Estimated by a model fitted to DFT

| crystal | space group | system | functional | remark | result |
|---|---|---|---|---|---|
| wurtzite AlN | - | interstitial O next to interstitial O | estimated HSE06 | shallow levels aren't counted | transition level above valence band (+1/0) 0.39 eV |
| hexagonal GeO2 | - | single Mg atom replacing Ge next to the N-on-O substitution | ML-predicted HSE06 | shallow levels aren't counted | transition level above valence band (-2/-3) 5.42 eV |
| 2H-MoS2 | P63/mmc | nearest-neighbor pair of tungsten replacing a molybdenum atom and an As_S substitution | ML-estimated HSE06 | shallow levels aren't counted | thermodynamic charge transition level (0/-1) from the valence band 0.41 eV |
| bixbyite In2O3 | - | complex of the Fe interstitial and Ga on the In sublattice at nearest-neighbour separation | ML-estimated HSE06 | shallow levels aren't counted | thermodynamic charge transition level (+2/+1) from the valence band 1.98 eV |
| beta-Si3N4 | - | B-on-Si substitution in the first coordination shell of a single Sn atom replacing Si | ML-predicted HSE06 | shallow levels aren't counted | thermodynamic -1/-3 level above the valence band 4.69 eV |
| cuprite Cu2O | - | Mo on Cu's site next to N on O's site | ML-estimated HSE06 | shallow levels aren't counted | transition level above valence band (+1/0) 0.02 eV |
| monoclinic HfO2 | - | substitutional B on the Hf site in the first coordination shell of the Sn-on-Hf substitution | ML-estimated HSE06 | shallow levels aren't counted | E(+1/0) − E_VBM 0.72 eV |
| hexagonal GaN | - | Mn_Ga-Na_i complex | estimated HSE06 | shallow levels aren't counted | energy of the +1/0 transition above the valence band top 1.14 eV |
| Si2N2O | Cmc21 | magnesium atom occupying a silicon site next to a vacancy on the nitrogen site | ML-HSE06 | shallow levels aren't counted | -1/-2 ionization level above the VBM 5.17 eV |
| silicon | - | Li_i-Si_i pair | ML-HSE06 | shallow levels aren't counted | transition level for +1/0 relative to the VBM 0.6 eV |
| HfZrO4 | Pc | P on Hf's site next to W on Hf's site, an ordered alloy | surrogate HSE06 | shallow levels aren't counted | transition level above valence band (-4/-5) 5.27 eV |
| α-Al2O3 | - | nearest-neighbor pair of an extra, interstitial K atom and Ta at an Al site | ML-HSE06 | shallow levels aren't counted | thermodynamic -1/-2 level above the valence band 7.57 eV |
| 4H-SiC | - | As on C's site next to F on C's site | surrogate HSE06 | shallow levels aren't counted | +1/0 charge-state transition energy above the VBM 2.48 eV |
| zinc-blende InP | F-43m | nearest-neighbour pair of substitutional As on the In site and the In monovacancy | ML-HSE06 | shallow levels aren't counted | transition level above valence band (0/-1) 0.55 eV |
| diamond | - | nearest-neighbor pair of oxygen in place of one carbon atom and nitrogen substituting for carbon | surrogate HSE06 | shallow levels aren't counted | 0/-1 thermodynamic level (from VBM) 3.42 eV |
| alpha-quartz SiO2 | - | P on O's site next to Sn on Si's site | estimated HSE06 | shallow levels aren't counted | transition level above valence band (0/-1) 3.83 eV |
| beta-Ga2O3 | C2/m | substitutional As on the Ga sublattice next to a V_Ga vacancy | ML-predicted HSE06 | shallow levels aren't counted | thermodynamic charge transition level (0/-1) from the valence band 1.54 eV |
| hexagonal lanthanum oxide | - | Cl replacing O next to vanadium at an interstitial site | ML-estimated DFT-HSE06 | shallow levels aren't counted | ε(5+/4+) − Ev 0.95 eV |
| rutile TiO2 | P42/mnm | Al_Ti-Cu_i pair | ML-predicted HSE06 | shallow levels aren't counted | energy of the 0/-1 transition above the valence band top 3.19 eV |
| zinc-blende SiGe | - | substitutional Ga on the Si site in the first coordination shell of Zn at a site normally held by Ge, an ordered alloy | ML-predicted HSE06 | shallow levels aren't counted | transition level above valence band (-1/-2) 0.27 eV |
| hafnon, HfSiO4 | - | single La atom replacing Hf as a nearest neighbour of a vacant Hf site | ML-predicted HSE06 | shallow levels aren't counted | thermodynamic charge transition level (+1/0) from the valence band 0.73 eV |
| monoclinic ZrO2 | P21/c | W atom occupying a Zr site next to a N_i interstitial | surrogate HSE06 | shallow levels aren't counted | E(-1/-2) − E_VBM 4.22 eV |